Machine-learning estimates, not calculations

compound, theory, remark, result
Pm-3n Mo3Ge(100) on Fm-3m Rb2PtCl6(100), ML-estimated r2SCAN+rVV10, this method failed a lab check: work of separation, interface separation energy 0.74 J/m²
orthorhombic perovskite-type LaInO3(001) with a Nb(110) overlayer, ML-estimated r2SCAN+rVV10, this method failed a lab check: a work of adhesion's change between two substrates, work of interfacial separation per unit area 3.57 J/m²
hexagonal close-packed Os(0001) on tetragonal MgF2(110), ML-estimated r2SCAN+rVV10, this method failed a lab check: work of separation, interface separation energy 0.7 J/m²
orthorhombic PdP2O6(010) on cubic ZnTe(110), ML-estimated r2SCAN+rVV10, -, interface separation energy 0.42 J/m²
P63/mmc Mo2GaC(10-12) on Fm-3m Mg2Ge(110), ML-estimated r2SCAN+rVV10, this method failed a lab check: work of separation, interface separation energy 1.95 J/m²
hexagonal FeSn(10-10) on tetragonal AuI(001), ML-estimated r2SCAN+rVV10, this method failed a lab check: work of separation, interface separation energy 0.47 J/m²
orthorhombic Pt3Ge2(100) on rhombohedral Bi3Se4(0001), ML-estimated r2SCAN+rVV10, -, interface separation energy 1.5 J/m²
orthorhombic V2MoO8(010) on M-NdNbO4(010), ML-estimated r2SCAN+rVV10, -, interface separation energy 1.44 J/m²
Al(111) on Ti-ended PbTiO3(100) (tetragonal perovskite structure), ML-estimated r2SCAN+rVV10, this method failed a lab check: a work of adhesion's change between two substrates, work of interfacial separation per unit area 1.27 J/m²
rhombohedral IrF3(01-12) on orthorhombic FeP2(010), ML-estimated r2SCAN+rVV10, -, interface separation energy 2.45 J/m²
cubic LaPd3(111) on cubic ErSb(100), ML-estimated r2SCAN+rVV10, -, interface separation energy 1.79 J/m²
hexagonal Zr(0001) on orthorhombic Bi2SiO5(100), ML-estimated r2SCAN+rVV10, this method failed a lab check: work of separation, interface separation energy 4.57 J/m²
CrSi2-type TaGe2(0001) on hexagonal CdSe(0001)A, ML-estimated r2SCAN+rVV10, this method failed a lab check: work of separation, interface separation energy 1.12 J/m²
cubic MgAu(111) on B2 PrHg(100), ML-estimated r2SCAN+rVV10, -, interface separation energy 2.4 J/m²
R-3m PdCoO2(0001) on I222 Ag2BaSnSe4(001), ML-estimated r2SCAN+rVV10, this method failed a lab check: work of separation, interface separation energy 2.36 J/m²
D019 Ti3Al(20-21) on cubic LaB6(111), ML-estimated r2SCAN+rVV10, -, interface separation energy 3.32 J/m²
TiAl-terminated antiperovskite-type Ti3AlC(111) with a Fe(110) overlayer, ML-estimated r2SCAN+rVV10, "this method has passed no lab check, and failed one on pairs that react", work of interfacial separation per unit area 4.76 J/m²
bcc Cr(100) on orthorhombic CsCuO(110), ML-estimated r2SCAN+rVV10, this method failed a lab check: work of separation, interface separation energy 0.34 J/m²
rock salt-type NaCl(001) with a Tl(0001) overlayer, ML-estimated r2SCAN+rVV10, this method failed a lab check: a work of adhesion's change between two substrates, work of interfacial separation per unit area 0.3 J/m²
hexagonal ZrB2(0001) on cubic LaCd(100), ML-estimated r2SCAN+rVV10, -, interface separation energy 3.87 J/m²
P63/mmc InGaO3(11-20) on P-4m2 InGaP2(100) [zincblende (110)], ML-estimated r2SCAN+rVV10, -, interface separation energy 1.18 J/m²
Pm-3m TmMg(110) on Pnma MoO3(100), ML-estimated r2SCAN+rVV10, this method failed a lab check: work of separation, interface separation energy 4.59 J/m²
Al2O3(01−12) (corundum type) with a Ti(0001) overlayer, ML-estimated r2SCAN+rVV10, this method failed a lab check: a work of adhesion's change between two substrates, work of interfacial separation per unit area 2.55 J/m²
rhombohedral RbNdSe2(10-14) on cubic RuTe2(100), ML-estimated r2SCAN+rVV10, -, interface separation energy 0.44 J/m²